# Output of a DFT surrogate for materials that may not exist

## non-crystalline Ge42Te39Sb19
ML-DFT-r2SCAN results
remark: a learned potential made the glass
static relative permittivity εr: 34.1

## amorphous Mg48B46Si6 oxide
ML-DFT-r2SCAN results
remark: a learned potential made the glass
static relative permittivity εr: 6.85

## non-crystalline P2O5-doped B2O3 (20 mol% P2O5)
ML-DFT-r2SCAN results
remark: a learned potential made the glass
static relative permittivity εr: 3.93

## non-crystalline Al0.76Sr0.16Hf0.08O1.21N0.17
ML-DFT-r2SCAN results
remark: a learned potential made the glass
static relative permittivity εr: 10.2

## non-crystalline Al2O3-HfO2-Y2O3 (molar ratio 44.1:42.5:13.4)
ML-DFT-r2SCAN results
remark: a learned potential made the glass
static relative permittivity εr: 13.2

## amorphous Bi5Sb95
ML-DFT-r2SCAN results
remark: a learned potential made the glass
static relative permittivity εr: 34.7

## non-crystalline ZnO-Ga2O3-SiO2 (molar ratio 64:12.4:23.6)
ML-DFT-r2SCAN results
remark: a learned potential made the glass
static relative permittivity εr: 10.1

## amorphous La61Hf20Zr14Si5 oxide
ML-DFT-r2SCAN results
remark: a learned potential made the glass
static relative permittivity εr: 23.4

## non-crystalline In2O3-SiO2-WO3 (molar ratio 36.1:40.8:23.1)
ML-DFT-r2SCAN results
remark: a learned potential made the glass
static relative permittivity εr: 11.1

## amorphous Y85Al15 oxynitride with 7% N
ML-DFT-r2SCAN results
remark: a learned potential made the glass
static relative permittivity εr: 17.9

## non-crystalline SiO2-B2O3-Al2O3 (molar ratio 71.8:15.4:12.8)
ML-DFT-r2SCAN results
remark: a learned potential made the glass
static relative permittivity εr: 4.17

## amorphous Al oxynitride with 38% N
ML-DFT-r2SCAN results
remark: a learned potential made the glass
static relative permittivity εr: 9.2

## non-crystalline Sb33Si31Ge29Se7
ML-DFT-r2SCAN results
remark: a learned potential made the glass
static relative permittivity εr: 23.3

## non-crystalline Si0.77B0.23O0.79N0.73
ML-DFT-r2SCAN results
remark: a learned potential made the glass
static relative permittivity εr: 5.51

## non-crystalline Na2O-doped SiO2 (12.4 mol% Na2O)
ML-DFT-r2SCAN results
remark: a learned potential made the glass
static relative permittivity εr: 4.90

## amorphous Al38Si35Ta27 oxide
ML-DFT-r2SCAN results
remark: a learned potential made the glass
static relative permittivity εr: 7.6